Calculated results with some random noise added

Compound; Symmetry; System; Theory; Remark; Result
wurtzite AlN; P63mc; zirconium on the aluminum site beside a titanium atom occupying an aluminum site; approximate HSE06; -; thermodynamic 0/-1 level above the valence band 4.79 eV
baddeleyite-type HfO2; -; 1NN complex of one Ca atom in place of a host Hf atom with the Ca_Hf substitutional defect; approximate HSE06; the host may rearrange around Ca_Hf–Ca_Hf(-2); position of the -2/-4 level above the VBM 1.92 eV
4H-SiC; P63mc; vanadium (V, which isn't a vacancy) on Si's site next to a vacancy of Si; approximate HSE06 hybrid DFT; vanadium_Si–v_Si can rearrange into a lower defect; transition level above valence band (-1/-2) 2.53 eV